At the ML-DFT (r2SCAN) level, RuRh2 (P-3m1) shows a free-carrier plasma frequency of 8.68 eV. At the ML model of a dielectric-dependent hybrid+SOC level, AgTa0.75Nb0.25O3/KTa0.5Sb0.5O3 on LaScO3(001) (remark: this method failed a lab check) shows a conduction band discontinuity ΔEc (positive if higher in the second layer) of 0.80 eV. At the ML-evGW0 level, Sr2CaWO6 (P21/c) shows a predicted band gap of 5.48 eV. According to ML-DFT (r2SCAN), Hf2Ta2Ni9Ir3 (Fm-3m) has a free-carrier plasma frequency of 2.57 eV. At the ML-r2SCAN+rVV10 with HSE06 band edges level, a film of tetragonal SnO2(110) on rhombohedral RbHoS2(0001) (remark: 4f levels left out) shows a valence band discontinuity ΔEv (positive if higher in the film) of -3.00 eV. According to ML-r2SCAN+rVV10, the interface between Li(110) and orthorhombic perovskite-type NaTaO3(010) (remark: this method failed a lab check) has a W_sep of 0.93 J/m2. At the ML-DFT (r2SCAN) level, the ScZr4P4 (310) surface (I4/m) shows a surface energy σ of 1.19 J/m2. At the ML-r2SCAN with HSE06 band edges level, Mn_Ge in ZnGeO3 (R3c) (defect formation energy minimized over growth conditions) (remark: further charges may be stable) shows a defect formation energy with EF halfway between the VBM and CBM of 0.28 eV. According to ML-HSE06 on a learned potential's paths, Mg vacancy hopping in MgS (Fm-3m) (ion charge: 2, path: the easiest) has a migration barrier Em of 1.16 eV. According to ML-DFT (r2SCAN), the K3LiHg2F9 (11-20) surface (P-3m1) has a work function Φ of 6.44 eV. At the ML-DFT (r2SCAN) level, the AgMg2GaO4 (0001) surface (P6_3/mmc) shows an E_vac − E_VBM of 3.75 eV. According to ML-r2SCAN on a learned potential's paths, O migration by the vacancy mechanism in ZnAl2O4 (Fd-3m) (charge: -2, path: the easiest) has a migration barrier Em of 1.43 eV.